Surrogate-model predictions

When tin(110) on top of nickel subsulfide (213̄1) is calculated with ML-r2SCAN+rVV10, the ideal work of separation is 1.1 J m⁻².